# ML estimates for materials that may not exist (not simulated directly)

Ag2InAlSe4 (I-4), N-on-Se substitution (NSe), growth conditions giving the lowest defect formation energy by ML-r2SCAN+rVV10 with HSE06 band edges (remark: further charges may be stable) -> formation energy in the -1 charge state with the Fermi level at the valence band maximum 3.7 eV
BaTe2 (C2/c), F-on-Te substitution (FTe), growth conditions giving the lowest defect formation energy by ML-r2SCAN+rVV10 with HSE06 band edges (remark: further charges may be stable) -> formation energy in the -1 charge state with the Fermi level at the valence band maximum 1.6 eV